I4/mmm Gd₂BiO₂(001)/F-43m ZrCoBi(110) was studied in ML-r²SCAN+rVV10 with HSE06 band edges (remark: this method failed a lab check; 4f levels left out), where its electron barrier equals 0.5 eV.

Within ML-r2SCAN meta-GGA, the scandium palladium arsenide ScPd₂As₂ (P4/mmm) is found to have a bulk modulus of 121 GPa.